The numbers that follow are not calculations or measurements: all are machine-learned estimates of what the specified method would give. Some random noise has been added.

Estimated interfacial work of separation for TiN(001) in contact with Zr-ended aluminium diboride-type ZrB2(0001) across an interface containing 2.9 atoms/nm² of Ti (remark: not checked against measurements) (ML-r2SCAN): 1.6 J/m2.
Result for one Cr atom in an interstitial position at the interface that Si(001) forms with ScNi2Ga (remark: an idealized interface), ML-r2SCAN level, interfacial dopant segregation energy: -2.01 eV.
The short answer is that the ML-r2SCAN bulk-to-interface transfer energy (dopant energy at the best interface site minus that in the semiconductor) for interstitial Sc at the interface of Ge(110) with an overlayer of YSi (remark: an idealized interface) is about -2.08 eV.
According to ML-r2SCAN, the impurity-modified work of separation for Cd(0001) deposited over Cl at 13.0 atoms per nm² on V-ended cubic perovskite-type SrVO3(001) (remark: not checked against measurements) equals 0.8 J/m2.
